# Output of a DFT surrogate for materials that may not exist (not calculations)

Ti2CoCu2Bi2O7 in I-4 | ML-r2SCAN shifted to the HSE06 gap | birefringence at 589 nm: 0.39
Y3Sb2As in P-3m1, #164 | ML-r2SCAN+rVV10 | sunlight absorbed by an opaque piece: 60.9 %
cesium hafnium chloride CsHfCl6 in R-3m, #166 | ML-r2SCAN+rVV10 shifted to the HSE06 gap | onset of direct absorption at 1 per μm: 1.34 eV
magnesium vanadium oxide MgV2O4 in Pmm2, #25 | ML-r2SCAN+U | distance to the next valence band of its spin: 0.012 eV
La-Pd-In compound LaPd3In2 in P6/mmm, #191 | ML-r2SCAN | Debye temperature: 261 K
lithium scandium molybdenum oxide LiScMo3O8 in P63mc, #186 | ML-r2SCAN+U | universal anisotropy index: 0.36
sodium manganese sulfide Na2MnS4 in P21/m, #11 | ML-r2SCAN+rVV10 | formation energy with spin-orbit coupling: -0.85 eV/atom
85ZrO2-15SiO2 glass (mol%) | ML-r2SCAN+rVV10 (remark: a learned potential made the glass) | mean coordination of the cations: 6.14